1. calcium monosilicide/InAlAs₂(001) Schottky junction: ML-r²SCAN interfacial energy γ -0.5 J/m^2